Estimated by a model fitted to DFT

film of MgF2(100) (P42/mnm) on SiC(100) (F-43m)
functional: estimated r²SCAN+rVV10
W_sep: 0.8 J m⁻²